Machine-learning estimates, not calculations

Calculations on Ni₃Sn₄ (100) grown on LaRu₂ (100) with ML-r2SCAN+rVV10 yield a work of separation of 2.99 J/m².

Calculations on Im-3m K(110) on P42/nmc HfO2(001) with ML-r2SCAN+rVV10 (remark: this method failed a lab check: work of separation) yield a work of separation of 0.68 J/m².

With ML-r2SCAN+rVV10, we obtain for Pt₂Si (112) grown on HfB₂ (0001) a work of separation of 4.99 J/m².

Calculations on BeSe (110) grown on RbLuSe₂ (101̄4) with ML-r2SCAN+rVV10 yield a work of separation of 0.39 J/m².

With ML-r2SCAN+rVV10, we obtain for Cr(110) on PdSi(111) (MnP structure) (remark: this method has passed no lab check, and failed one on pairs that react) a work of separation of 3.55 J/m².

Calculations on Pt (111) grown on Ca₂Sn (100) with ML-r2SCAN+rVV10 (remark: this method failed a lab check: work of separation) yield a work of separation of 2.65 J/m².

Calculations on Rb₂Se (111) grown on ZnO (0001)A with ML-r2SCAN+rVV10 yield a work of separation of 0.66 J/m².

With ML-r2SCAN+rVV10, we obtain for SrSn (010) grown on Li₃PO₄ (100) (remark: this method failed a lab check: work of separation) a work of separation of 0.74 J/m².

With ML-r2SCAN+rVV10, we obtain for Nb₃B₄ (001) grown on Si₂N₂O (110) (remark: this method failed a lab check: work of separation) a work of separation of 2.7 J/m².

Calculations on Zr₅Si₃ (101̄1) grown on TaTe₂ (201̄) with ML-r2SCAN+rVV10 yield a work of separation of 1.8 J/m².

With ML-r2SCAN+rVV10, we obtain for Nb₃Si (100) grown on ScAlN₂ (010) [wurtzite (10-10)] (remark: this method failed a lab check: work of separation) a work of separation of 2.93 J/m².

With ML-r2SCAN+rVV10, we obtain for Ru (101̄0) grown on PtF₄ (110) (remark: this method failed a lab check: work of separation) a work of separation of 2.35 J/m².

With ML-r2SCAN+rVV10, we obtain for Hf₃Ge₂ (110) grown on NbB₂ (101̄1) a work of separation of 3.34 J/m².

Calculations on Pt₂Si₃ (0001) grown on Li (110) with ML-r2SCAN+rVV10 yield a work of separation of 2.31 J/m².

Calculations on TbHg (100) grown on InAs (110) with ML-r2SCAN+rVV10 (remark: this method failed a lab check: work of separation) yield a work of separation of 2.27 J/m².

With ML-r2SCAN+rVV10, we obtain for Ni₂Si (100) grown on Ti₃Al (101̄0) a work of separation of 4.5 J/m².

Calculations on ZrPtGe (001) grown on WB₂ (0001) with ML-r2SCAN+rVV10 yield a work of separation of 4.6 J/m².

Calculations on Hf₃Te₂ (001) grown on Fe₄N (100) with ML-r2SCAN+rVV10 yield a work of separation of 1.99 J/m².

With ML-r2SCAN+rVV10, we obtain for P4/mmm NbRu(101) on P-6m2 WC(10-11) a work of separation of 4.81 J/m².

With ML-r2SCAN+rVV10, we obtain for Cs (110) grown on ZrB₁₂ (100) a work of separation of 1.26 J/m².

With ML-r2SCAN+rVV10, we obtain for Mo₃Ge (111) grown on V₂O₅ (001) (remark: this method failed a lab check: work of separation) a work of separation of 3.03 J/m².

Calculations on RuAl (100) grown on Mg₃NF₃ (100) with ML-r2SCAN+rVV10 (remark: this method failed a lab check: work of separation) yield a work of separation of 2.77 J/m².

Calculations on SrHg (111) grown on Bi₂Se₃ (0001) with ML-r2SCAN+rVV10 (remark: this method failed a lab check: work of separation) yield a work of separation of 1.36 J/m².

Calculations on Pm-3m CuAu3(100) on Pnnm Bi2O2S(110) with ML-r2SCAN+rVV10 (remark: this method failed a lab check: work of separation) yield a work of separation of 1.03 J/m².